# Approximate values from a learned model for materials that may not exist

crystal; symmetry; case; theory; remark; result
Ho4Ti6Si8TeSeS; C2/m, no. 12; -; ML-HSE06 hybrid DFT; 4f levels left out; predicted bandgap energy 0.0 eV
Sr-terminated SrHfO3(010) (orthorhombic perovskite structure) with an Au(001) overlayer; -; -; ML-r²SCAN+rVV10 with HSE06 band edges; -; φBn 3.4 eV
Ca2HfZrN4; P2/m, no. 10; -; ML-r2SCAN meta-GGA; -; static dielectric constant ε0 82
fcc Mg; -; dilute limit of P doping; ML-r2SCAN meta-GGA; -; E_sol relative to the pure solute element -0.7 eV
a-Sb0.19Te0.37S0.44; -; -; ML-r²SCAN+rVV10; a learned potential made the glass; formation energy 0.0 eV per atom
a-Al0.89Sc0.11O1.5; -; -; ML-r²SCAN with HSE06's shift; "a learned potential made the glass; this method failed a lab check"; predicted Eg (Tauc) 5.9 eV
K2Mo(SO4)2·6H2O(010) slab; P21/c, no. 14; from the bulk band edges; ML-HSE06 hybrid DFT; -; ionization potential 6.8 eV
Sr6CdPb3Se6S4; Pmmn; -; ML-r²SCAN+rVV10; without LO-TO splitting; highest-frequency Γ mode without LO–TO splitting 247 cm^-1